Properties predicted by machine learning for real and hypothetical materials (not simulated directly)

## La$_3$ScWO$_6$Se$_3$ in P6$_3$/m, No. 176
ML-DFT-r2SCAN results
transverse sound speed: 2.8 km/s

## calcium oxide (Ca$_5$O$_6$) in P2$_1$/c, No. 14, neutral oxygen-site vacancy, O-rich conditions
ML-r2SCAN+rVV10 results
change of net moment: 0.0 μB

## nickel aluminum molybdenum oxide (NiAlMo$_2$O$_8$) in P1, No. 1
ML-r2SCAN+U and HSE06 results
largest longitudinal d: 4 pC/N

## potassium gallium lead hydride (KGaPbH$_6$) in F$\bar{4}$3m, No. 216
ML-r2SCAN shifted to the HSE06 gap results
refractive index at 589 nm: 2.1